Surrogate-model predictions (not simulated directly)

Ca₃MnZnPdRh₃ (P-3m1, trigonal) by ML-r2SCAN meta-GGA => root-mean-square Fermi velocity 3.91 ×10⁵ m/s
YNa₂O₄ (C2/c, monoclinic) by ML-r2SCAN meta-GGA => highest zone-center longitudinal optical phonon frequency 902 1/cm
Li2Al2TeSe3 (C2) by ML-r2SCAN+rVV10 shifted to the HSE06 gap => index of refraction at 589 nm 2.35
CaSr2ZnO4 (Cmcm) by ML-r2SCAN with spin–orbit coupling => conduction-band spin-splitting coefficient α 0.0000 eV Å
SrSi(BO₃)₂ (R-3, rhombohedral) by ML-r2SCAN meta-GGA => lattice vibrational free energy at 600 K 28 meV per atom
Co3PO6 (R-3) by ML-r2SCAN+U => basal-plane hole effective mass 9.3 mₑ
MoSn₅ (R-3c, rhombohedral) by ML-r2SCAN meta-GGA => bulk modulus B 68 GPa
Pd₃Ru₅As₂ (P4/mbm, tetragonal) by ML-r2SCAN meta-GGA => stiffness coefficient c44 78.8 GPa